ML-r2SCAN+rVV10 gives Y3Pd4Sb2 (C2/m) a bulk modulus B of 102 GPa.

ML-DFT (r2SCAN) predicts that a (1 0 0)-oriented surface of AgAl5S8 (#111) has an ionisation energy of 6.15 eV.

an ML model of a dielectric-dependent hybrid + SOC gives the K0.5Ag0.5NbO3/SrSnO3 heterojunction grown on LaAlO3(001) (remark: this method failed a lab check) a valence band offset of K0.5Ag0.5NbO3 with respect to SrSnO3 of 1.37 eV.

ML-r2SCAN+U gives TlSrF3 (Cmmm) (remark: without LO-TO splitting) a highest-frequency Γ mode without LO–TO splitting of 352 cm^-1.